Within ML-r2SCAN+rVV10 shifted to the HSE06 gap, CrGaSe₃ (space group P2₁/m) is found to have an onset of direct absorption at 10 per μm of 2.21 eV.